Rough figures, taken from calculations and perturbed at random.

For Sn migration by the vacancy mechanism in Si (Fd-3m, diamond-cubic, on Si's site, paired with a vacancy of Si, charge 0) (remark: In r2SCAN, at the lowest form, the triplet lies only +0.04 eV from the closed shell before it relaxes, and it has a path only in the smaller cell), the three-dimensional migration energy at the approximate HSE06 level of theory is about 1.65 eV.
At the approximate HSE06 level, the migration barrier along [0 1 1] for Ga_i migration in diamond-cubic carbon (q = +1) is 3.36 eV.
Based on approximate r²SCAN, the three-dimensional migration energy for Pd_i migration in zinc blende ZnSe (q = 0) (remark: The lowest form's or the saddle's largest moves, in the smaller cell and then in HSE06, add up to over 0.8 Å, so HSE06's value is less sure) is estimated at about 0.1 eV.
The approximate r²SCAN result for the three-dimensional migration energy of P_i migration in diamond-cubic germanium (q = +1) is about 0.28 eV.
For the three-dimensional migration energy for Ni migration by the interstitial mechanism in Al2O3 (R-3c, corundum, charge +2, unpaired electrons: 2) (remark: By the program's test, r2SCAN's top is a crossing of two electronic states, and not a smooth saddle), the approximate r²SCAN value is 3.2 eV.
With approximate r²SCAN, the three-dimensional migration energy for Ge_i migration in zinc blende boron arsenide (q = 0) is about 1.90 eV.
Entry for In_i migration in rhombohedral lanthanum aluminate (q = +1) (remark: r2SCAN's barrier changed by -0.31 eV from the smaller supercell to the larger, so it may not be converged in the cell's size): approximate HSE06 migration energy in the (0 0 1) plane = about 0.9 eV.
Here the three-dimensional migration energy for In_i migration in zinc blende ZnS (q = +3) (remark: In r2SCAN a form with the displaced host atom further from the guest, or the host further rearranged, lies up to 0.3 eV below the lowest compact form) is given by approximate HSE06 as 1.8 eV.
This section concerns Ar_i migration in bixbyite indium oxide (q = 0), whose three-dimensional migration energy in approximate HSE06 is 2.77 eV.
For Au migration by the interstitial mechanism in SiC (P63mc, 4H, charge +1), the migration energy in the (0 0 1) plane at the approximate HSE06 level of theory is 0.8 eV.
The approximate HSE06 functional places the three-dimensional migration energy for vacancy-assisted diffusion of substitutional tin on zinc sites in zinc blende ZnS (q = 0) at about 1.37 eV.
Approximate r²SCAN predicts the three-dimensional migration energy for vacancy-assisted diffusion of substitutional calcium on zinc sites in zinc blende ZnSe (q = -2) (remark: The r2SCAN search in 128 sites also met a path whose top is at only about 1.3 eV) to be 1.6 eV.
In the case of vacancy-assisted diffusion of substitutional zinc on aluminum sites in θ-alumina (q = -4) (remark: The guest and the vacancy have formal charges of one sign, so they may repel, and be kept together only by the definition), the migration barrier along [0 1 0] from approximate r²SCAN is about 1.8 eV.
[approximate HSE06] The migration barrier along [0 0 1] for Mn_i migration in orthorhombic disilicon dinitride oxide (q = +2, unpaired electrons: 5) is about 0.94 eV.
